These calculated values have been blurred a little, so none is exact.

[approximate DFT (r2SCAN)] The acceptor level (0/1−) above Ev for a defect pair of Na in an interstitial position and a substitutional Zn atom (Naᵢ–Zn_{Si}) in Si is 0.2 eV.
Result for a defect pair of a substitutional N impurity at the C site and a substitutional Mg impurity at the Si site (N_{C}–Mg_{Si}) in 4H-SiC, approximate hybrid DFT (HSE06) level, binding energy Eb (neutral pair from neutral constituents, > 0 is attractive): about 3.5 eV.
At the approximate DFT (r2SCAN) level, the ΔE relative to the closest pair (lowest found, q = +2, d = 3.94 Å) for F on O's site next to Si on Ga's site in InGaZnO4 (P2/m, an ordered alloy) is 0.0 eV.
[approximate PBE0] The double acceptor level (1−/2−) above Ev for a defect pair of the B vacancy and a substitutional S impurity at the N site (V_{B}–S_{N}) in BN (F4̄3m, cubic) is 3.82 eV.
Approximate PBE0 | Mg on Al's site next to a vacancy of Al in α-Al2O3 (R-3c) (remark: Mg_Al–v_Al can rearrange into a lower defect; v_Al can rearrange into a lower defect) | binding energy Eb (Mg_{Al}[1−] + V_{Al}[2−] ⇌ (Mg_{Al}–V_{Al})[3−], > 0 is attractive) | about -0.2 eV
The short answer is that the approximate r2SCAN (VASP, relaxed, spin orbit: False) impurity segregation energy from the bulk for an amorphous Ti₀.₅₀Si₀.₅₀ contact on Si (sample 11) with Sb at void site 1 of the film, next to 3 Ti and 5 Si atoms is about -0.45 eV.
Using approximate HSE06 + SOC, we find that the VBO (In₀.₁₂₅Al₀.₈₇₅N relative to In₀.₀₆₂₅Ga₀.₉₃₇₅N) for In0.125Al0.875N/In0.0625Ga0.9375N on GaN(10−10) (remark: this method failed a lab check: barrier for holes) is about -0.26 eV.
Property: ΔE relative to the closest pair (lowest found, q = -2, d = 4.36 Å); system: a defect pair of a substitutional B impurity at the Si site and a substitutional B impurity at the Si site (B_{Si}–B_{Si}) in 3C-SiC (F4̄3m, cubic); approximate DFT (r2SCAN) value: about -0.1 eV.
We report the approximate hybrid DFT (HSE06) transition level (4−/5−) above Ev for a defect pair of a substitutional Y impurity at the Hf site and a substitutional Ta impurity at the Hf site (Y_{Hf}–Ta_{Hf}) in ferroelectric orthorhombic HfO₂ (remark: some electrons of Ta_Hf–Y_Hf(-4) may be the host's own; some electrons of Ta_Hf–Y_Hf(-5) may be the host's own; Ta_Hf–Y_Hf(-5) may not be converged) as 5.87 eV.
Note that the approximate r2SCAN+rVV10 with HSE06 band edges VBO (In₂Se₃-tet relative to LaOBr) for the LaOBr/In2Se3-tet vdW heterojunction (remark: this method failed a lab check: barrier for holes) is 2.7 eV.
At the approximate DFT (r2SCAN) level, the metastable triple acceptor level (2−/3−) above Ev for a defect pair of the Sc vacancy and a substitutional Mg impurity at the Sc site (V_{Sc}–Mg_{Sc}) in cubic Sc₂O₃ (Ia3̄, cubic) is 1.13 eV.
The binding energy Eb (EF = Ev + Eg/2, > 0 is attractive) obtained with approximate hybrid DFT (HSE06) for a defect pair of a substitutional Si impurity at the Ga site and a substitutional Cl impurity at the O site (Si_{Ga}–Cl_{O}) in monoclinic Ga₂O₃ is -1.24 eV.
For La solute in hcp Co at 500 K, the approximate DFT (r2SCAN) E_seg at the most stable site is about -0.76 eV.
Note on ScRu/InGaP₂(001) (remark: this method failed its lab check): ΦBp with approximate r2SCAN with HSE06 band edges is 1.0 eV.
If you need the segregation energy from bulk In₀.₅Al₀.₅As for Sc substituting for Al, Ga or In at the In₀.₅Al₀.₅As/In₀.₅Ga₀.₅As(001) interface (impurity sheet density 1.44×10¹⁴ cm⁻²), approximate hybrid DFT (HSE06) gives about 0.04 eV.
Density functional theory with approximate DFT (r2SCAN) puts the segregation energy from bulk Si₀.₇₅Ge₀.₂₅ for an interstitial Br atom at the Si₀.₇₅Ge₀.₂₅-on-Si(110) interface (impurity sheet density 0.6×10¹⁴ cm⁻²) (remark: another sort of site lies lower; the alloy is an ordered stand-in) at about 0.1 eV.
